Machine-learning estimates, not calculations

formula; symmetry; case; method; result
HfO2; Pca21; C at a site normally held by O in the first coordination shell of the As-on-Hf substitution; estimated HSE06; association energy for As_Hf(+1) + C_O(+2) → As_Hf–C_O(+3) 2.75 eV
α-GaN; -; B_Ga-Na_i complex; ML-HSE06; complex binding energy, B_Ga(0) + Na_i(+1) → B_Ga–Na_i(+1) 0.26 eV
4H-SiC; P63mc; complex of boron in place of one carbon atom and substitutional lithium on the carbon sublattice; ML-HSE06; binding energy of the neutral pair 1.61 eV
diamond cubic Si; -; substitutional C on the Si site as a nearest neighbour of the Si interstitial; ML-HSE06; pair binding energy at total charge -1 1.48 eV